ML estimates:

[ML-r²SCAN] NiO2Sr (Pnma): electronic part of the polarisability (αel) = 6.7 Å³ per formula unit
[ML-HSE06] BiGa2O5 (P2_1/c): electronic part of the polarisability (αel) = 13.1 Å³ per formula unit
[ML-r²SCAN] CaPb2UO6 (P21/c): electron effective mass mn* (density of states) = 25.7 m₀
[ML-r²SCAN] CaCu2 (P6/mmm): average volume per atom = 19.0 Å^3/atom
[ML-r²SCAN+rVV10] BaI2SeSr (C2/m): average volume per atom = 42.6 Å^3/atom
[ML-r²SCAN+U] Cu2NiO5Si (C2/m): Young's modulus E = 136 GPa
[ML-r²SCAN shifted to the HSE06 gap] CuHfSbSe4 (Imma): photovoltaic efficiency limit of a 0.5 μm film from direct optical transitions = 16.4 %
[ML-r²SCAN] Rb3HSe2O8 (C2/c): r2SCAN-calculated gap in the absence of spin-orbit effects = 4.62 eV
[ML-r²SCAN] AsGaO2S (P-1): reflectance R (hν < Eg) = 0.134
[ML-r²SCAN+rVV10 shifted to the HSE06 gap] Rb2LiAgTe8 (P4/nbm): photon energy at which the direct absorption coefficient reaches 10 μm⁻¹ = 1.50 eV
[ML-r²SCAN and HSE06] NaO2 (Pbca): highest LO frequency of the IR-active modes = 1001 cm⁻¹
[ML-r²SCAN] PdCrTiS4 (Cm): Young's modulus E = 82 GPa
[ML-r²SCAN+rVV10] SrCa2As2 (P-3m1): isochoric specific heat capacity (298 K) = 0.378 kJ/(kg K)
[ML-r²SCAN] LiNiO2Sr2 (Pmmm): highest magnetic moment on any atom = 0.52 Bohr magnetons
[ML-r²SCAN+U] FeMnRa3S6 (P1): 13 component of the elastic stiffness tensor in Voigt notation = 28 GPa
[ML-r²SCAN] AsAuCa4Pt2 (R-3m): imaginary dielectric function ε2(633 nm) = 17.6
[ML-r²SCAN] FeLa9Pt3YZn (C2/m): mean-field estimate of the ordering temperature = 33 K
[ML-r²SCAN+rVV10] Ga(010) on ReO3(110) (rhenium trioxide structure) (remark: this method failed a lab check): metal–substrate work of adhesion Wa (not exceeding 2σ_metal) = 1.05 J/m2
[ML-r²SCAN+rVV10] AsAu3Nd8Si3 (R-3m): daylight transmittance of a 10 nm film = 31.6 %
[ML-r²SCAN] Cr5Ge5La3Sr2 (R3): highest magnetic moment on any atom = 3.63 Bohr magnetons
[ML-r²SCAN+rVV10] UHSeI (R3m): predicted smallest direct gap = 0.47 eV
[ML-r²SCAN] Cu3La2Lu4S12 (Pmn2_1): calculated density = 5.65 g/cm³
[ML-r²SCAN] C8Sn2Ti7V2 (P-3m1): cohesive energy per atom = 6.62 eV/atom
[ML-r²SCAN+U] Ga3La4Ni6O9S10 (P3m1): volume-normalised absorption cross-section of a small spherical particle in water over 700–1350 nm = 3.80 μm²/μm³